compound  symmetry  functional  remark  estimated energy band gap [eV]
Cs₂KUS₄  P2₁/c  ML-HSE06  -  2.5
N₁₈H₁₂  P-43m  ML-HSE06  -  5.6
Cd2SnTe3  R3m  ML-HSE06  -  1.3
Pr₂BaTiO₆  P2₁/c  ML-HSE06  4f levels left out  4.6
C4H10I3NZr  I4mm  ML-HSE06  -  3.0
K₃Rb₃Pa₂Ta₄O₁₈  P-3m1  ML-HSE06  -  4.2
NaB6Ga6N12H30I  R-3  ML-HSE06  -  4.7
NaZnHf₂Cl₁₁  P1  ML-HSE06  -  5.2
Sc₇InFeSi₈Sn₇  P6₃mc  ML-HSE06  -  0.0
NaTl₂NpS₄  P2/m  ML-HSE06  -  0.7
Cs₄MgCl₆  P-4m2  ML-HSE06  -  6.0
Sr₃BN₃  P4/mmm  ML-HSE06  -  1.3
SrNiP₂O₇  P2₁/c  ML-HSE06  -  5.5
Na20Y2Al2FeSn24  P-1  ML-HSE06  -  0.6
Na₂SnMnBr₆  R3m  ML-HSE06  -  3.5
Sr₃GeO  P6₃/m  ML-HSE06  -  0.7
K₂CaMgCl₆  Fm-3m  ML-DD-RSH-CAM with spin-orbit coupling  -  8.8
CaYTi8Cu2O19  Immm  ML-HSE06  -  0.1
C14H19BrO4  P21  ML-HSE06  -  5.1
Bi₂CdGeO₆  P2₁/c  ML-DD-RSH-CAM with spin-orbit coupling  -  4.0
Zn3In2H2Se5S2  Pc  ML-HSE06  -  2.3
Tl₂ThBr₆  P2₁/c  ML-HSE06  -  4.7
OsAsS  P21/c  ML-G0W0 with spin-orbit coupling  -  1.5
Cu₂InAlSe₂Te₂  C2  ML-HSE06  -  1.4
HoAl₅Pb₃O₁₂  P3  ML-HSE06  4f levels left out  4.4
C4H18N2O9P2Zn  P-1  ML-HSE06  -  6.8
CaBe6As4  P-3m1  ML-HSE06  -  0.1
Sr₄Ti₃GaCu₄O₁₈  I4mm  ML-HSE06  -  0.1
Mn₃Zn₃Ag₄Ge₂S₁₂  Pnma  ML-HSE06  -  2.3
Ti3Sn2S10O  Pmc21  ML-HSE06  -  0.9
La₃CuZr₆  P2/m  ML-HSE06  -  0.0
Ba₂₁Ra₃Te₂₀Rh₄  P2/m  ML-HSE06  -  0.7